Crystal & Symmetry & Method & Daylight through a 10 nm film [%] \\
\hline
ZnRhRu$_2$Sc$_4$ & Pmm2 & ML-r²SCAN & 32.7 \\
La$_3$MnPdGa$_3$ & I4/mmm & ML-r²SCAN & 24.8 \\
CaIr2Si2 & I4/mmm & ML-r²SCAN & 32.6 \\
Al$_6$PtIr$_5$ & Cmmm & ML-r²SCAN & 36.2 \\